# A fitted model's guesses (not simulated directly)

the rhombohedral Te$_4$O$_9$(0001)/rhombohedral CaSnF$_6$(11$\bar{2}$0) interface, fit 2 was studied in ML-r2SCAN+rVV10 with HSE06 band edges, where its valence band step from the substrate to the film equals 3.86 eV.
The (310) surface of Mg5In2Ti (space group I4/m) was studied in ML-DFT (LDA), where its workfunction equals 3.96 eV.
Within ML-DFT (r2SCAN), Ru at infinite dilution in wolfram is found to have an E$_{sol}$ relative to the pure solute element of 0.86 eV.
Within ML-DFT (r2SCAN), Pd at infinite dilution in elemental rhodium (space group I4/mmm) is found to have an E$_{sol}$ relative to the pure solute element of 0.34 eV.
Within ML-r2SCAN+rVV10, glassy Se$_{0.71}$Al$_{0.19}$S$_{0.1}$ (remark: a learned potential made the glass) is found to have an E-modulus of 17.3 GPa.
LaZn$_2$AlSi (space group Imm2) was studied in ML-DFT (r2SCAN) (remark: without LO-TO splitting), where its maximum zone-center phonon frequency (no LO-TO splitting) equals 358 cm-1.
Within ML-DFT (r2SCAN), Mg2ScTiZn8 (space group Immm) is found to have a predicted bandgap energy of 0.00 eV.
Within ML-DFT (r2SCAN), the (110) surface plane of BaHgZn$_2$O$_4$ (space group I$\bar{4}$2m) is found to have a VBM depth below vacuum of 4.72 eV.